| crystal | space group | case | theory | result |
|---|---|---|---|---|
| Y3InS6 | No. 36 | - | ML-DFT-r2SCAN | electronic polarisability 35.4 Å³ per formula unit |
| SrCa(CO3)2 | P321 | - | ML-DFT-r2SCAN | ionic permittivity 5.2 |
| Hf2BAsO8 | C2 | - | ML-r²SCAN + spin-orbit coupling | conduction spin splitting 2.9 meV |
| Sr6Bi3Sb | No. 14 | - | ML-r²SCAN+rVV10 shifted to the HSE06 gap | birefringence at long wavelengths 0.084 |
| TiN(100) (Fm-3m) covered by PrMg(100) (Pm-3m) | - | - | ML-r²SCAN+rVV10 | contact potential -0.24 eV |
| Na2Er2B2TeO10 | No. 14 | - | ML-DFT-HSE06 | electronic polarisability 19.2 Å³ per formula unit |
| YCo2Al10 | Cmcm | - | ML-DFT-r2SCAN | least unscreened plasma energy over polarisations 2.42 eV |
| Ca3ZnAg | P21/c | - | ML-DFT-r2SCAN | lowest plasma frequency 2.50 eV |
| Sr2Al3O5(OH)3 | No. 64 | - | ML-r²SCAN shifted to the HSE06 gap | birefringence at long wavelengths 0.0101 |
| sodalite-type Mg4P6N12S | - | - | ML-DFT-r2SCAN | reflectance below the gap 0.097 |
| Y4MoIn3 | No. 123 | - | ML-DFT-r2SCAN | lowest plasmon 12.7 eV |
| Mg12Mn3Cd3Ga2O21 | No. 25 | for T = 300 K | ML-r²SCAN+U | median free path (heat carriers) 65 nm |